Within ML-r²SCAN, Ag2BeSiSe4 [I-4] (at 300 K) is found to have a median speed (heat carriers) of 1.38 km/s.
TlSmLi$_{2}$O$_{4}$ [Pna2$_{1}$] (evaluated at temperature T = 300 K) was studied in ML-r²SCAN, where its median speed (heat carriers) equals 2.18 km/s.
MgTlB$_{3}$O$_{7}$ [Cmme] (evaluated at temperature T = 300 K) was studied in ML-r²SCAN, where its median speed (heat carriers) equals 3.14 km/s.
YbSr$_{6}$Ba$_{2}$S$_{9}$ [P$\bar{3}$1m] (evaluated at temperature T = 300 K) was studied in ML-r2SCAN+rVV10, where its median speed (heat carriers) equals 2.29 km/s.
Within ML-r²SCAN, Rb$_{3}$S$_{4}$ [I4/mmm] (evaluated at temperature T = 300 K) is found to have a median speed (heat carriers) of 1.62 km/s.
PbSbO$_{2}$N [Cmcm] (evaluated at temperature T = 300 K) was studied in ML-r²SCAN, where its median speed (heat carriers) equals 2.13 km/s.
CuMnSbO4 [P2/m] (at 300 K) was studied in ML-r2SCAN+U+rVV10, where its median speed (heat carriers) equals 2.86 km/s.
Ga$_{2}$MnBaO$_{6}$ [I$\bar{4}$] (evaluated at temperature T = 300 K) was studied in ML-r2SCAN+U, where its median speed (heat carriers) equals 2.37 km/s.
Within ML-r²SCAN, Cu$_{3}$Tb$_{3}$Sb$_{4}$ [I$\bar{4}$3d] (evaluated at temperature T = 300 K) is found to have a median speed (heat carriers) of 2.22 km/s.
Mg2Zn2TeSe3 [C2] (at 300 K) was studied in ML-r2SCAN+rVV10, where its median speed (heat carriers) equals 2.19 km/s.
Within ML-r²SCAN, HfAgTlSe$_{2}$S [Cmcm] (evaluated at temperature T = 300 K) is found to have a median speed (heat carriers) of 1.51 km/s.
Within ML-r2SCAN+U, ZrLuO$_{4}$ [P2/c] (evaluated at temperature T = 300 K) is found to have a median speed (heat carriers) of 2.89 km/s.